At the ML-r2SCAN+rVV10 and r2SCAN level, Ca$_2$ZnAsSb in #36 shows a largest longitudinal open-circuit electric field per unit uniaxial stress of 71 mV m/N. According to ML-r2SCAN+SOC, Tl$_2$Ba(SeO$_3$)$_2$ in #146 has a valence-band spin-splitting constant of 0.0844 eV Å. According to ML-DFT (r2SCAN), LiAg$_2$SbSeS$_3$ in #7 has a F$_{vib}$(100 K) of 24.8 meV atom⁻¹. According to ML-DFT (r2SCAN), Fr3CsF4 in Cmmm has an electron effective mass along the c axis of 0.41 mₑ. According to ML-DFT (r2SCAN), Y3CoAg in P-1 has a reflectivity at 650 nm of 55.2 %. At the ML-r2SCAN shifted to the HSE06 gap level, MgTiSiO$_5$ in #9 shows an ideal solar cell efficiency η (thickness L = 0.5 μm, direct absorption) of 0.0 %. At the ML-DFT (r2SCAN) level, Mg$_2$SnO$_4$ in #74 shows a band center of the strongest IR absorption of 421 1/cm. At the ML-r2SCAN shifted to the HSE06 gap level, Na$_9$MgH$_{11}$ in #225 shows an absorption threshold for vertical transitions at α = 10 μm⁻¹ of 5.30 eV. At the ML-DFT (r2SCAN) level, Nb12Se3Si in Pmmm shows a mean interband ε″ (800–2500 nm) of 50.2. At the ML-DFT (r2SCAN) level, TeMo$_2$O$_6$ in #136 shows an energy change from FM to the most stable non-FM ordering of -13 meV per magnetic atom. According to ML-DFT (r2SCAN), YNbCu$_4$Ge$_6$Au in #139 has a ratio of absorption cross-section to particle volume for a small sphere suspended in water at wavelengths of 400 to 700 nm of 12.4 μm²/μm³. At the ML-DFT (r2SCAN) level, Ta$_4$AsS in #99 shows a ρ × λ (best axis) of 14.3 ×10⁻¹⁶ Ω m².